Q: What does ML-r2SCAN meta-GGA give for glassy Ge25.1Ta7.1O67.8 (remark: a learned potential made the glass)?
A: The estimated energy gap including band tails is 3.88 eV.

Q: What does ML-r2SCAN meta-GGA give for glassy Ga28.6Ti9.5O61.9 (remark: a learned potential made the glass)?
A: The estimated energy gap including band tails is 3.20 eV.

Q: What does ML-HSE06 hybrid DFT give for glassy germanium-selenium (47 at.% Ge and 53 at.% Se) (remark: a learned potential made the glass)?
A: The estimated energy gap excluding band tails is 1.91 eV.

Q: What does ML-r²SCAN+D3 give for amorphous Ga58Se42 (remark: a learned potential made the glass)?
A: The estimated energy gap excluding band tails is 1.77 eV.